Output of a DFT surrogate for known or invented materials (not first-principles results)

When substitutional Co on the Ge site (Co_Ge) in Nd2Ge2O7 (neodymium pyrogermanate) (space group C2/m, monoclinic) (in the growth that favours it most) is calculated with ML-r2SCAN with HSE06 band edges (remark: further charges may be stable), the defect formation energy ΔHD,q (q = 0, EF = EV) is 1.81 eV. When Ba on Sr's site in SrSe (space group Fm-3m) (in the growth that favours it most) is calculated with ML-r2SCAN+rVV10 with HSE06 band edges (remark: further charges may be stable), the defect formation energy ΔHD,q (q = 0, EF = EV) is 0.32 eV. When substitutional Cr on the Zn site (Cr_Zn) in O3Sr2Zn (space group Pnma, orthorhombic) (in the growth that favours it most) is calculated with ML-r2SCAN with HSE06 band edges (remark: further charges may be stable), the defect formation energy ΔHD,q (q = 0, EF = EV) is 2.06 eV. We ran ML-r2SCAN+rVV10 with HSE06 band edges on substitutional Si on the W site (Si_W) in WO2 (tungsten dioxide) (space group P63/mmc, hexagonal) (in the growth that favours it most) (remark: further charges may be stable) and found that its defect formation energy ΔHD,q (q = 0, EF = EV) is 2.50 eV. We ran ML-r2SCAN with HSE06 band edges on N on O's site in BaCa(CO3)2 (space group P321) (in the growth that favours it most) (remark: further charges may be stable) and found that its defect formation energy ΔHD,q (q = 0, EF = EV) is 2.58 eV. We ran ML-r2SCAN+rVV10 with HSE06 band edges on substitutional C on the As site (C_As) in As3Na4S6Si3W2 (space group P-6, hexagonal) (in the growth that favours it most) (remark: further charges may be stable) and found that its defect formation energy ΔHD,q (q = 0, EF = EV) is 2.30 eV. We ran ML-r2SCAN with HSE06 band edges on the H interstitial (H_i) in As (arsenic) (space group Pbcn, orthorhombic) (in the growth that favours it most) (remark: further charges may be stable) and found that its defect formation energy ΔHD,q (q = 0, EF = EV) is 1.90 eV. When substitutional Al on the Ge site (Al_Ge) in CdGe2P4Sr (space group I-4, tetragonal) (in the growth that favours it most) is calculated with ML-r2SCAN with HSE06 band edges (remark: further charges may be stable), the defect formation energy ΔHD,q (q = 0, EF = EV) is 0.97 eV. When substitutional Cl on the O site (Cl_O) in Sc2O3 (scandia) (space group P-3m1, trigonal) (in the growth that favours it most) is calculated with ML-r2SCAN with HSE06 band edges (remark: further charges may be stable), the defect formation energy ΔHD,q (q = 0, EF = EV) is 2.83 eV. We ran ML-r2SCAN with HSE06 band edges on substitutional In on the Sn site (In_Sn) in Fe2Se4SnZn (space group I-42m, tetragonal) (in the growth that favours it most) (remark: further charges may be stable) and found that its defect formation energy ΔHD,q (q = 0, EF = EV) is 0.64 eV. We ran ML-r2SCAN with HSE06 band edges on substitutional Te on the As site (Te_As) in Al3As2CuSe2 (space group P-4m2, tetragonal) (in the growth that favours it most) (remark: further charges may be stable) and found that its defect formation energy ΔHD,q (q = 0, EF = EV) is 1.71 eV. We ran ML-r2SCAN with HSE06 band edges on substitutional Si on the Te site (Si_Te) in GeO6Te2 (space group P21/c, monoclinic) (in the growth that favours it most) (remark: further charges may be stable) and found that its defect formation energy ΔHD,q (q = 0, EF = EV) is 3.60 eV. We ran ML-r2SCAN+rVV10 with HSE06 band edges on antisite La on the Sc sublattice (La_Sc) in AsLa3S6Sc2 (space group P42/nmc, tetragonal) (in the growth that favours it most) (remark: further charges may be stable) and found that its defect formation energy ΔHD,q (q = 0, EF = EV) is 1.16 eV. When substitutional N on the S site (N_S) in GaS (gallium(II) sulfide) (space group R-3m, rhombohedral) (in the growth that favours it most) is calculated with ML-r2SCAN+rVV10 with HSE06 band edges (remark: further charges may be stable), the defect formation energy ΔHD,q (q = 0, EF = EV) is 2.16 eV. We ran ML-r2SCAN with HSE06 band edges on a H vacancy (V_H) in HLa2NaO9Si3 (space group P-1, triclinic) (in the growth that favours it most) (remark: further charges may be stable) and found that its defect formation energy ΔHD,q (q = 0, EF = EV) is 1.32 eV. We ran ML-r2SCAN+rVV10 with HSE06 band edges on antisite B on the Sb sublattice (B_Sb) in As4BCdSb2Te6 (space group I-42d, tetragonal) (in the growth that favours it most) (remark: further charges may be stable) and found that its defect formation energy ΔHD,q (q = 0, EF = EV) is 1.80 eV.